A fitted model's guesses for known or invented materials (not first-principles results).

* cubic CoAl2S4 [No. 227]: ML-r2SCAN+rVV10 elastic shear modulus 48.0 GPa